Estimated by a model fitted to DFT

formula, symmetry, system, theory, remark, result
IGZO (InGaZnO₄), "P2/m, no. 10", "defect pair of S incorporated on the O sublattice and interstitial O (S(O)–Oᵢ), atomically ordered alloy", estimated HSE06 hybrid DFT, shallow levels aren't counted, transition level ε(0/-2) measured from the VBM 2.8 eV
rutile titanium dioxide, -, defect pair of Be incorporated on the Ti sublattice and a Mn interstitial defect (Be(Ti)–Mnᵢ), ML-predicted HSE06 hybrid DFT, shallow levels aren't counted, transition level ε(+4/+2) measured from the VBM 0.46 eV
4H-silicon carbide, "P6₃mc, no. 186", defect pair of Ni incorporated on the Si sublattice and Sc incorporated on the Si sublattice (Ni(Si)–Sc(Si)), estimated HSE06 hybrid DFT, shallow levels aren't counted, transition level ε(0/-1) measured from the VBM 0.82 eV
hafnium oxide (HfO₂), "Pca2₁, no. 29", defect pair of F incorporated on the O sublattice and Si incorporated on the O sublattice (F(O)–Si(O)), ML-estimated HSE06 hybrid DFT, shallow levels aren't counted, transition level ε(+7/+5) measured from the VBM 2 eV